We used a machine-learned model to estimate what the named method would give for every value below; these are not calculations or measurements. Some random noise has been added.

The estimated HSE value of the binding energy (positive if they attract) (between neutral defects) for a nearest-neighbor As_O–Si_Sn pair in rutile stannic oxide is about 0.83 eV.
For a system consisting of substitutional Al on the Si site at the interface that Si(111) forms with Ir (fcc) (remark: an idealized interface), the estimated r²SCAN interface segregation energy (lowest-energy interface site minus semiconductor bulk site) is -1.77 eV.
The estimated HSE result for the Eb (neutral defects, > 0 is attractive) of lanthanum substituting for zinc next to nitrogen substituting for tellurium in zinc-blende ZnTe is 2.89 eV.
The value we adopt for the estimated r²SCAN interface segregation energy (referenced to the dopant inside the semiconductor, negative if the best interface site attracts it) of the Pd_i defect at the Ge(001) face beneath a layer of Sc (hcp) (remark: an idealized interface) is -1.5 eV.
Applied to the Co(0001)/BaO(001) boundary decorated with H at an areal density of 3.9 nm^-2 (remark: this method failed a lab check: a work of adhesion's change between two substrates), estimated r2SCAN+rVV10 gives the relaxed separation work as about 1.10 J m⁻².
If you need the binding energy (positive if they attract) (between neutral defects) for a missing Ge atom adjacent to a Sb-on-Ge substitution (VGe–SbGe) in zincblende SiGe (chemically ordered alloy), estimated HSE gives about 1.7 eV.
Entry for the (Fe$_{\mathrm{i}}$ + Fe$_{\mathrm{i}}$) complex in alpha-quartz silicon dioxide: estimated HSE binding energy E$_b$ (energy cost of separating the pair) for neutral defects = about 1.01 eV.
